Properties predicted by machine learning for materials that may not exist (not calculations)

1. BaAuZn2 (No. 160): ML-r2SCAN plasma frequency 4.98 eV
2. Ca2MnSn2 (No. 12): ML-r2SCAN plasma frequency 1.02 eV
3. ScCu6Zn5 (No. 65): ML-r2SCAN plasma frequency 5.46 eV
4. Mn2V8Ir3W (I-4m2): ML-r2SCAN plasma frequency 2.91 eV
5. NaHf3N4 (No. 221): ML-r2SCAN, from the Fermi surface mean plasma frequency 5.16 eV
6. CoPd3As2 (Ibam): ML-r2SCAN plasma frequency 3.46 eV
7. BaV8CrSi3C4 (I4/mcm): ML-r2SCAN plasma frequency 2.08 eV
8. Ce10Ge5Sb15Pt8Rh12 (No. 71): ML-r2SCAN plasma frequency 1.78 eV